The numbers that follow are not calculations or measurements: all are machine-learned estimates of what the specified method would give. Some random noise has been added.

Turning to interstitial Zn bound to a vacancy whose nearest neighbours include three Ga in silicon, the ML-predicted HSE06 capture energy (drop in energy on adding one neutral interstitial to the neutral cluster) amounts to about 3.14 eV.
For the relaxed film-substrate work of separation for the interface between CuAu(101) and MoO2(-101) (tugarinovite structure) containing 0.88 ML of Cl (remark: not checked against measurements), the ML-predicted r2SCAN value is 1.0 J/m².
Property: pair stabilization energy (energy saved by combining two neutral defects into a neutral complex); system: the 1NN complex of one Al atom in place of a host Ge atom with a single Cd atom replacing Ge in SiGe; ML-predicted HSE06 value: 0.6 eV.
Within the ML-predicted r2SCAN approximation, the segregation energy (negative when the best interface site is more stable than a site inside the semiconductor) for the Ni3Sn4 (relaxed from COD 2106093)/Ge(110) heterointerface hosting P on a host lattice site (remark: an idealized interface) takes the value about -1.3 eV.
The ML-predicted HSE06 prediction for the pair dissociation energy (energy needed to split the neutral pair into isolated neutral defects) of Sr at a site normally held by Si with an extra Zr atom between lattice sites as its nearest neighbour in SiGe, ordered as zinc blende (the real alloy is random) is 2.3 eV.
The value we adopt for the ML-predicted HSE06 defect-pair binding energy of Se substituting for O and a single As atom replacing O side by side in LaAlO3 (remark: all defects neutral) is 1.24 eV.
For interstitial Li in the first coordination shell of W substituting for Si in SiGe, we find the ML-predicted HSE06 binding energy (energy released when two neutral defects form a neutral pair) to be about 1.0 eV.
Using ML-predicted HSE06, we find that the neutral-pair binding energy (positive when the pair is more stable than its separate neutral parts) for a defect pair in SiGe, ordered as zinc blende (the real alloy is random) with Al substituting for Ge next to an interstitial Co atom is about 1.08 eV.
For the pairwise binding energy for Te on the N sublattice immediately neighbouring Sc occupying one Al site in wurtzite AlN (remark: all defects neutral), the ML-predicted HSE06 value is 0.02 eV.
Q: What is the ML-predicted r2SCAN relaxed work of separation for Sn(100) bonded to V-ended V2AlC(0001) (211 MAX structure) with 13.9 atoms of H per square nanometre in between (remark: not checked against measurements)? A: 0.19 J/m2.
What does ML-predicted r2SCAN give for the relaxed separation work (lower of the values for leaving the impurity on the film or on the substrate) of In(101) on MoSi-ended Mo3Si(001) (A15 structure) with 2.5 B atoms per square nanometre between them (remark: not checked against measurements)? 1.8 J/m2.
With ML-predicted HSE06, the defect-pair binding energy for a pair of adjacent defects in SiGe, ordered as zinc blende (the real alloy is random) comprising Cr occupying one Ge site and substitutional vanadium on the Si site (remark: all defects neutral) is 2.5 eV.
